Values estimated by a neural network (not simulated directly).

| compound | symmetry | method | remark | result |
|---|---|---|---|---|
| a-Se0.42Sb0.28Te0.25S0.05 | - | ML-r2SCAN with HSE06's shift | a learned potential made the glass; this method failed a lab check | predicted Tauc gap 0.90 eV |
| amorphous Zr59B41 at 3.354 g/cm³ | - | ML-r2SCAN+rVV10 | a learned potential made the glass | Young's modulus 259 GPa |
| Cr2Ga6CoAu3O24 | R3m | ML-r2SCAN | without LO-TO splitting | highest zone-center phonon 866 cm-1 |
| amorphous B41Si31Ca28 oxynitride with 33% N | - | ML-r2SCAN | a learned potential made the glass | static dielectric constant 7.8 |